ML estimates for real and hypothetical materials (not calculations):

When monoclinic Sr3(BO3)2 (space group C2/m, no. 12) is calculated with ML-HSE06, on the structure from r2SCAN, the electronic permittivity in HSE06 is 2.8.

We ran ML-r²SCAN on rhombohedral HoScAg2TeSe3 (space group R3m, no. 160) and found that its electronic permittivity is 9.

When monoclinic Y2FeHfO6 (space group P21/c, no. 14) is calculated with ML-HSE06, on the structure from r2SCAN+U, the electronic permittivity in HSE06 is 4.2.

We ran ML-HSE06 on monoclinic Sm2FeScO6 (space group P21/c, no. 14) and found that its electronic permittivity is 4.6.

We ran ML-HSE06 on tetragonal Zn7Sn7P3N19 (space group I-42d, no. 122) and found that its electronic permittivity is 5.7.

We ran ML-r²SCAN on NaTbAlBr5 (space group P-3c1) and found that its electronic permittivity by r2SCAN is 3.2.

When monoclinic Ga2S3 (space group Cc, no. 9) is calculated with ML-HSE06, the electronic permittivity is 5.3.

When PdNbO3F (space group P-1) is calculated with ML-r2SCAN and HSE06, the electronic permittivity is 4.6.

We ran ML-r²SCAN on monoclinic MgWO4 (space group C2/c, no. 15) and found that its electronic permittivity is 3.8.

When orthorhombic Sr2La2O5 (space group Cmce, no. 64) is calculated with ML-HSE06, the electronic permittivity is 4.0.

When monoclinic Sr5GeTe3O16 (space group P2, no. 3) is calculated with ML-HSE06, the electronic permittivity is 3.3.

We ran ML-HSE06, on the structure from r2SCAN+rVV10 on orthorhombic Ba5As2OS (space group Cmc21, no. 36) and found that its electronic permittivity in HSE06 is 6.5.

We ran ML-r²SCAN on monoclinic Mg2NbSbN4 (space group Pc, no. 7) and found that its electronic permittivity by r2SCAN is 6.7.

When monoclinic Ag3Mg2RuO6 (space group C2/m, no. 12) is calculated with ML-HSE06, the electronic permittivity is 6.0.

When monoclinic K2Ru3O6(O2) (space group C2/m, no. 12) is calculated with ML-HSE06, the electronic permittivity is 6.1.

We ran ML-HSE06, on the structure from r2SCAN+U on monoclinic Hf3O5 (space group P21, no. 4) and found that its electronic permittivity is 6.1.